Surrogate-model predictions

Q: What does ML-r²SCAN+rVV10 give for P42/mnm RuO2(100) on Fddd Sc2S3(001) (remark: this method failed a lab check: work of separation)?
A: The work of separation is 0.97 J/m^2.

Task: estimate the ML-r²SCAN+rVV10 result for Pm-3m RuAl(100) on I4/mmm La2O2Te(103) (remark: this method failed a lab check: work of separation).
Answer: work of separation 2.09 J/m^2

Q: What does ML-r²SCAN+rVV10 give for cubic indium phosphide (110)/cubic cadmium telluride (110)?
A: The work of separation is 0.51 J/m^2.

Task: estimate the ML-r²SCAN+rVV10 result for hafnium oxide (001) (tetragonal zirconia structure) covered by aluminum (001) (remark: this method failed a lab check: a work of adhesion's change between two substrates).
Answer: work of separation 1.13 J/m^2

Task: estimate the ML-r²SCAN+rVV10 result for Pnma TlAgTe(100) on P-3m1 CaMg2Bi2(0001).
Answer: work of separation 0.71 J/m^2

Q: What does ML-r²SCAN+rVV10 give for hexagonal Mo₂GaC (101̄2)/cubic YZn (110)?
A: The work of separation is 3.08 J/m^2.

Task: estimate the ML-r²SCAN+rVV10 result for hexagonal niobium disilicide (101̄1)/cubic lanthanum dihydride (111).
Answer: work of separation 2.16 J/m^2

Task: estimate the ML-r²SCAN+rVV10 result for P63/mmc Ta4AlC3(0001) on P3221 CaIr2P2(0001) (remark: this method failed a lab check: work of separation).
Answer: work of separation 3.68 J/m^2

Q: What does ML-r²SCAN+rVV10 give for monoclinic Ga₄GeO₈ (001)/cubic potassium chloride (100)?
A: The work of separation is 0.49 J/m^2.

Q: What does ML-r²SCAN+rVV10 give for cubic TiRu (111)/cubic aluminum antimonide (110) (remark: this method failed a lab check: work of separation)?
A: The work of separation is 3.29 J/m^2.

Task: estimate the ML-r²SCAN+rVV10 result for cubic lanthanum (100)/tetragonal tungsten trioxide (001) (remark: this method failed a lab check: work of separation).
Answer: work of separation 4.19 J/m^2

Q: What does ML-r²SCAN+rVV10 give for tetragonal tantalum phosphide (103)/cubic beryllium sulfide (110) (remark: this method failed a lab check: work of separation)?
A: The work of separation is 0.49 J/m^2.

Q: What does ML-r²SCAN+rVV10 give for monoclinic Hf₂Te (100)/cubic Laves phase PrPt₂ (100)?
A: The work of separation is 2.34 J/m^2.

Q: What does ML-r²SCAN+rVV10 give for CsCl-type PrHg (110)/monoclinic Ta₆S (101̄)?
A: The work of separation is 2.48 J/m^2.

Q: What does ML-r²SCAN+rVV10 give for monoclinic lutetium niobate (221̄)/rhombohedral RbLaO₂ (0001)?
A: The work of separation is 0.34 J/m^2.

Task: estimate the ML-r²SCAN+rVV10 result for Ti-terminated titanium tin carbide (0001) (211 MAX type) covered by cadmium (0001) (remark: this method has passed no lab check, and failed one on pairs that react).
Answer: work of separation 2.84 J/m^2